Learned estimates of DFT results for known or invented materials (not calculations).

As2 O1 Ra4 [I4/mmm] | ML-r²SCANh | static dielectric constant: 45.3
glassy bismuth niobium oxide (Nb/(Bi+Nb) = 0.38) | ML-r²SCAN+rVV10 (remark: a learned potential made the glass) | Young's modulus: 55 GPa
amorphous Ge56Ga9Se35 | ML-r²SCAN with HSE06's shift (remark: a learned potential made the glass; this method failed a lab check) | predicted Tauc gap: 0.64 eV
amorphous As51S49 | an ML model of a learned potential | density: 3.25 g/cm³
Ni15CuGe4 [P4/mmm] | ML-r2SCAN | predicted band gap: 0.00 eV
cubic HfRu(100) on a NaCl-type LiI(100) substrate | ML-r²SCAN+rVV10 with HSE06 band edges (remark: this method failed a lab check) | electron barrier: 1.91 eV
orthorhombic Pd3S(110) covered by cubic TaC(100), coincidence cell 4 | ML-r²SCAN+rVV10 (remark: this method failed a lab check) | work of separation: 2.52 J/m²
ordered In0.5Ga0.5P [P-4m2], point defect Cr_Ga, in the growth that favours it most | ML-r²SCAN with HSE06 band edges (remark: further charges may be stable) | formation energy with Fermi level in mid gap: 1.26 eV